According to ML-r²SCAN, B2BaO6Si(10-10) in R-3c has an E_vac − E_VBM of 6.48 eV. At the ML-r²SCAN+rVV10 level, bilayer TiBr2 (remark: this method failed a lab check) shows an interfacial work of separation of 0.201 J m⁻². At the ML-r²SCAN level, As2Ga3LiTe2 in F-43m shows an electronic contribution to the dielectric constant from r2SCAN of 9.8. According to ML-r²SCAN, K2O3Se(11-20) in P-3 has an E_vac − E_VBM of 5.21 eV. At the ML-r²SCAN level, amorphous HfO2 covered by crystalline TaAlC2 (remark: a learned potential made the glass; this method failed a lab check) shows an effective gate work function φm,eff of 4.41 eV. According to ML-RPBE, the (11-3) surface of YNi3As2 in C2/m has a DFT-RPBE adsorption energy E_ads of O of -0.31 eV. According to ML-r²SCAN, MnOTeZr4 in I-4m2 has a ΔEf of -1.11 eV/atom. According to ML-r²SCAN+rVV10, a Rh(111)/V-ended aluminium diboride-structured VB2(0001) stack (remark: this method failed a lab check) has an ideal work of separation (W_sep) of 6.17 J m⁻². At the ML-r²SCAN level, amorphous W60B32Ti8 (remark: a learned potential made the glass; the modulus is about 15% above a fully relaxed glass's) shows a Young's modulus of 284 GPa. At the ML-r²SCAN+rVV10 with HSE06 band edges level, monolayer SnS2 on In(001) (remark: this method failed a lab check) shows an n-type Schottky barrier of 0.20 eV. At the ML-r²SCAN with HSE06's shift level, 48.1Y2O3–51.9MgO glass (mol%) (remark: a learned potential made the glass; this method failed a lab check) shows a predicted Tauc gap of 5.04 eV. According to ML-r²SCAN, amorphous ZrO2 covered by largely disordered Ca3Sc, with 7 O/nm² at the interface (remark: a learned potential made the glass) has a work per unit area to separate the interface without relaxation of 3.71 J m⁻².